# Approximate values from a learned model for possibly hypothetical materials (not calculations)

Calculations on V$_{Si}^{×}$ in manganese silicide (MnSi) [P2$_1$3, No. 198] (Si-rich) with ML-r2SCAN meta-GGA yield a formation enthalpy of 2.18 eV.
Calculations on NbPtSi on Si(001), with segregated P with ML-r2SCAN meta-GGA yield an interfacial energy of 1.05 J/m2.
With ML-r2SCAN meta-GGA, we obtain for KAl$_2$SbO$_6$ [Cmcm, No. 63] a bulk modulus B$_0$ of 75 GPa.
Calculations on the InGaSb (In content 50%)/In$_{0.5625}$Al$_{0.4375}$As$_{0.6875}$Sb$_{0.3125}$ interface on a (110) In$_{0.125}$Ga$_{0.875}$Sb substrate with ML-HSE06 + spin-orbit coupling (remark: this method failed a lab check) yield a conduction band offset E$_c$(In$_{0.5625}$Al$_{0.4375}$As$_{0.6875}$Sb$_{0.3125}$) − E$_c$(In$_{0.5}$Ga$_{0.5}$Sb) of -0.33 eV.